Surrogate-model predictions

With ML-predicted r2SCAN+rVV10, we obtain for LaOCl(001) with a RuAl(100) overlayer (remark: this method failed a lab check: work of separation) a work of separation of 1.2 J/m².
With ML-predicted r2SCAN+rVV10, we obtain for CaF<sub>2</sub>(110) with a SnO<sub>2</sub>(110) overlayer a work of separation of 1.1 J/m².
Calculations on RbTbSe<sub>2</sub>(10-14) with a PrH<sub>2</sub>(111) overlayer with ML-predicted r2SCAN+rVV10 (remark: this method failed a lab check: work of separation) yield a work of separation of 0.7 J/m².
Calculations on C2/m GaTe(20-1) on Fm-3m RaF2(111) with ML-predicted r2SCAN+rVV10 yield a work of separation of 0.5 J/m².
With ML-predicted r2SCAN+rVV10, we obtain for Pm-3m ScPd3(111) on P-3m1 MgCl2(0001) (remark: this method failed a lab check: work of separation) a work of separation of 0.4 J/m².
With ML-predicted r2SCAN+rVV10, we obtain for hexagonal GaN(0001)B with a SrN<sub>6</sub>(001) overlayer a work of separation of 1 J/m².
With ML-predicted r2SCAN+rVV10, we obtain for GaAs(100) with a CaHI(001) overlayer a work of separation of 0.3 J/m².
With ML-predicted r2SCAN+rVV10, we obtain for the Cu(111)/C54-type TiSi<sub>2</sub>(010) interface (remark: this method has passed no lab check, and failed one on pairs that react) a work of separation of 3 J/m².
Calculations on Fm-3m Rh(100) on Pm-3m LaAlO3(100) with ML-predicted r2SCAN+rVV10 (remark: this method failed a lab check: work of separation) yield a work of separation of 2.2 J/m².
With ML-predicted r2SCAN+rVV10, we obtain for Ni<sub>3</sub>P(100) with a BaPd(111) overlayer a work of separation of 2.3 J/m².
With ML-predicted r2SCAN+rVV10, we obtain for LaPt<sub>2</sub>(100) with a CoGa(110) overlayer a work of separation of 2.8 J/m².
Calculations on TaRuSb(110) with a FeAl<sub>6</sub>(100) overlayer with ML-predicted r2SCAN+rVV10 (remark: this method failed a lab check: work of separation) yield a work of separation of 3 J/m².
Calculations on P43212 SiO2(001) on Cmc21 Bi2SiO5(100) with ML-predicted r2SCAN+rVV10 yield a work of separation of 2.5 J/m².
Calculations on Fm-3m ScSe(100) on Pm-3m VIr3(111) with ML-predicted r2SCAN+rVV10 yield a work of separation of 2.6 J/m².
With ML-predicted r2SCAN+rVV10, we obtain for Pm-3m TiIr3(100) on F-43m ThNiSn(110) (remark: this method failed a lab check: work of separation) a work of separation of 4 J/m².
With ML-predicted r2SCAN+rVV10, we obtain for C2/m BaBiO3(111) on Pbca HfO2(010) a work of separation of 1.9 J/m².
Calculations on Pd(001) on Sn-ended SrSnO3(010) (orthorhombic perovskite structure) with ML-predicted r2SCAN+rVV10 (remark: this method failed a lab check: a work of adhesion's change between two substrates) yield a work of separation of 1.9 J/m².
Calculations on Fm-3m Cu(100) on C2/c Pd5B2(201) with ML-predicted r2SCAN+rVV10 yield a work of separation of 3.3 J/m².
With ML-predicted r2SCAN+rVV10, we obtain for NdAlO<sub>3</sub>(01-12) with a LuN(100) overlayer a work of separation of 1.1 J/m².
Calculations on Pt<sub>2</sub>Ge(10-10) with a PtSe<sub>2</sub>(0001) overlayer with ML-predicted r2SCAN+rVV10 yield a work of separation of 1.4 J/m².
Calculations on MgCu<sub>2</sub>(111) with a Cu(111) overlayer with ML-predicted r2SCAN+rVV10 yield a work of separation of 3.4 J/m².
With ML-predicted r2SCAN+rVV10, we obtain for Pnma TiB(001) on Pm-3m MgPd(110) a work of separation of 2.8 J/m².
Calculations on hexagonal MoTe<sub>2</sub>(0001) with an YbHg(100) overlayer with ML-predicted r2SCAN+rVV10 (remark: this method failed a lab check: work of separation) yield a work of separation of 1.2 J/m².
With ML-predicted r2SCAN+rVV10, we obtain for MgGeN<sub>2</sub>(010) with a cubic BN(110) overlayer a work of separation of 1.3 J/m².
Calculations on KCl(100) with a Ni<sub>3</sub>C(10-14) overlayer with ML-predicted r2SCAN+rVV10 (remark: this method failed a lab check: work of separation) yield a work of separation of 0.7 J/m².
Calculations on GeSe(100) with a PdCu<sub>3</sub>(111) overlayer with ML-predicted r2SCAN+rVV10 (remark: this method failed a lab check: work of separation) yield a work of separation of 1.4 J/m².
Calculations on Sr(111) on Ga2O3(11−20) (corundum structure) with ML-predicted r2SCAN+rVV10 (remark: this method failed a lab check: a work of adhesion's change between two substrates) yield a work of separation of 2.4 J/m².
Calculations on Cu<sub>3</sub>Al(001) with a V(111) overlayer with ML-predicted r2SCAN+rVV10 yield a work of separation of 3.3 J/m².
Calculations on TaAs(101) with an Ag<sub>3</sub>Sn(100) overlayer with ML-predicted r2SCAN+rVV10 yield a work of separation of 1.9 J/m².
Calculations on InTe(111) with a NbB(010) overlayer with ML-predicted r2SCAN+rVV10 yield a work of separation of 2.7 J/m².
With ML-predicted r2SCAN+rVV10, we obtain for Pnma PtGe(001) on I4/mmm HfH2(101) a work of separation of 2.1 J/m².
Calculations on cubic PbTiO<sub>3</sub>(100) with a Mg(0001) overlayer with ML-predicted r2SCAN+rVV10 (remark: this method failed a lab check: work of separation) yield a work of separation of 1.3 J/m².